Neural-network predictions for possibly hypothetical materials (not first-principles results):

Task: estimate the ML-DFT (r2SCAN) result for CuInV4S8 (F-43m).
Answer: ΔEf -1.1 eV atom⁻¹